Surrogate-model predictions for real and hypothetical materials

## crystalline Ti3W on amorphous Al2O3 with 4.5 O/nm² between them
ML-r²SCAN results
remark: a learned potential made the glass
unrelaxed work of separation: 2.81 J/m²

## BaSrSiSe<sub>4</sub> (space group Cmc2<sub>1</sub>, orthorhombic)
ML-r²SCAN+rVV10 results
shear modulus: 16.5 GPa

## Ti<sub>2</sub>Al<sub>2</sub>Zn<sub>2</sub>Cr<sub>3</sub>N<sub>10</sub> (space group R3, rhombohedral)
ML-HSEsol results
electronic permittivity: 11.2

## CaZn7O8 (space group P3m1), interstitial Zn
ML-r²SCAN with HSE06 band edges results
remark: further charges may be stable
transition level above valence band (+1/0): 2.73 eV

## CdZn<sub>2</sub>Se<sub>3</sub> (space group Fdd2, orthorhombic), Se on the Cd site
ML-r²SCAN with HSE06 band edges results
remark: further charges may be stable
transition level above valence band (+1/0): 0.50 eV

## (NH4)2SO4 (space group Pnma)
ML-HSE06+D3 results
formation energy: -0.87 eV/atom

## amorphous Ag35Ga25Te33Se7
ML-r²SCAN+rVV10 results
remark: a learned potential made the glass
formation energy: -0.16 eV/atom

## Li<sub>2</sub>TcH<sub>4</sub>NCl<sub>7</sub> (space group P4/nmm, tetragonal)
ML-HSE results
estimated band gap: 3.21 eV

## RbSc4AtS2O14 (space group P-3m1)
ML-r²SCAN results
mean electron effective mass: 1.41 m_e

## a-SiO<sub>2</sub>/a-HfO<sub>2</sub> heterostructure with a ternary oxide interlayer of 75 cation% Cs and 25 cation% In
ML-r²SCAN results
remark: a learned potential made the glass; this method failed a lab check; the HfO2 is largely crystalline
threshold shift: -1.819 V

## Mg<sub>2</sub>SiO<sub>4</sub> (magnesium orthosilicate) (space group P4/nmm, tetragonal), (0 0 1) surface plane, from the bulk band edges
ML-HSE results
ionization energy: 7.51 eV

## tetragonal TiAl(101)/rhombohedral RbNdSe<sub>2</sub>(0001)
ML-r²SCAN+rVV10 with HSE06 band edges results
remark: this method failed a lab check; 4f levels left out
electron barrier: 2.48 eV

## Sc<sub>2</sub>W<sub>3</sub>O<sub>12</sub> (scandium tungstate) (space group P6<sub>4</sub>22, hexagonal), Sc self-interstitial
ML-r²SCAN with HSE06 band edges results
remark: further charges may be stable
transition level above valence band (0/-1): 5.36 eV

## PdCoO<sub>2</sub>/SiGe(110) contact
ML-r²SCAN with HSE06 band edges results
remark: this method failed a lab check
electron barrier: 0.39 eV

## LiPF<sub>6</sub> (lithium hexafluorophosphate) (space group R-3, rhombohedral), (11-20) surface plane, from the bulk band edges
ML-r²SCAN results
ionization energy: 10.47 eV

## a-Si<sub>0.63</sub>Nb<sub>0.22</sub>Y<sub>0.15</sub>O<sub>2.04</sub>
ML-r²SCAN+rVV10 results
remark: a learned potential made the glass
density: 3.20 g/cm³

## a-S<sub>0.74</sub>Sb<sub>0.26</sub>
ML-HSE results
remark: a learned potential made the glass
estimated gap without tail states: 1.94 eV

## Ga<sub>2</sub>Ni<sub>2</sub>Zn (space group P4/mbm, tetragonal)
ML-r²SCAN results
estimated band gap: 0.00 eV

## SrY3Si4 (space group Pmmn), Si and Y on each other's sites, charge: 0
ML-r²SCAN results
energy to exchange two nearby atoms: 4.41 eV

## Ge<sub>4</sub>Sb (space group R-3m, rhombohedral)
ML-r²SCAN results
phonon-limited resistivity at 300 K: 34.1 μΩ cm

## K2O3 (space group Fdd2), (010) surface, from the bulk band edges
ML-r²SCAN results
ionization energy: 3.19 eV

## Eu<sub>2</sub>TiO<sub>4</sub>(CO<sub>3</sub>) (space group P-1, triclinic)
ML-r²SCAN results
hole mass: 5.9 m_e

## Zr(0001) coating on CaTiO<sub>3</sub>(100)
ML-r²SCAN+rVV10 with HSE06 band edges results
electron barrier: 0.00 eV

## NiB on Si(001)
ML-r²SCAN results
interface energy: 0.53 J/m²

## Cu<sub>2</sub>GeSb (space group P-6m2, hexagonal)
ML-HSE results
estimated band gap: 0.00 eV

## PtMo<sub>2</sub>O<sub>5</sub> (space group P-1, triclinic)
ML-r²SCAN results
estimated band gap: 0.00 eV

## BaSr<sub>2</sub>CoO<sub>5</sub> (space group I4/mcm, tetragonal), (2 1 1) surface plane
ML-r²SCAN+U results
ionization energy: 3.95 eV

## TiZn<sub>3</sub>/Si(110) contact
ML-r²SCAN with HSE06 band edges results
remark: this method failed a lab check
electron barrier: 0.34 eV

## monolayer GaTe on In(101)
ML-r²SCAN+rVV10 with HSE06 band edges results
remark: this method failed a lab check
electron barrier: 0.41 eV

## Ba<sub>2</sub>RhH<sub>6</sub> (space group Fm-3m, cubic), (5 5 1) surface plane
ML-r²SCAN results
work function: 1.96 eV

## Bi(0001) coating on IrO<sub>2</sub>(101)
ML-r²SCAN+rVV10 results
remark: this method failed a lab check
work of separation: 1.15 J/m²

## SmHgMo<sub>2</sub>O<sub>8</sub> (space group P-1, triclinic)
ML-r²SCAN+rVV10 results
bulk modulus: 56 GPa